Surrogate-model predictions

* I4/mmm WSi2(001) on Cmcm Fe3Al2Si4(021): ML-estimated r2SCAN+rVV10 work of separation 3.26 J/m²
* Pnma Pd3B(001) on F-43m NbRuSb(110): ML-estimated r2SCAN+rVV10 (remark: this method failed a lab check: work of separation) work of separation 3 J/m²
* V<sub>2</sub>Se<sub>9</sub> (110) deposited on HfGeTe<sub>4</sub> (010): ML-estimated r2SCAN+rVV10 work of separation 0.17 J/m²
* Ti<sub>2</sub>InN (10-10) deposited on Rb<sub>2</sub>ZnCl<sub>4</sub> (011): ML-estimated r2SCAN+rVV10 (remark: this method failed a lab check: work of separation) work of separation 0.46 J/m²
* Fd-3m LiZn(110) on Pnma Mg2SiO4(010): ML-estimated r2SCAN+rVV10 (remark: this method failed a lab check: work of separation) work of separation 1.47 J/m²
* NiGe (001) deposited on ThN (100): ML-estimated r2SCAN+rVV10 work of separation 2.19 J/m²
* HgIn (01-12) deposited on Pd (111): ML-estimated r2SCAN+rVV10 work of separation 3 J/m²
* I4/mcm Mo5Si3(110) on Im-3m Na(110): ML-estimated r2SCAN+rVV10 work of separation 1.54 J/m²
* Rh<sub>2</sub>P (100) deposited on Ca<sub>2</sub>Si (001): ML-estimated r2SCAN+rVV10 (remark: this method failed a lab check: work of separation) work of separation 3.42 J/m²
* NiTe<sub>2</sub> (0001) deposited on tetragonal BaTiO<sub>3</sub> (100): ML-estimated r2SCAN+rVV10 (remark: this method failed a lab check: work of separation) work of separation 0.46 J/m²
* MgGeP<sub>2</sub> (100) deposited on KI (100): ML-estimated r2SCAN+rVV10 work of separation 0.3 J/m²
* PtCoO<sub>2</sub> (0001) deposited on Na (110): ML-estimated r2SCAN+rVV10 work of separation 3.5 J/m²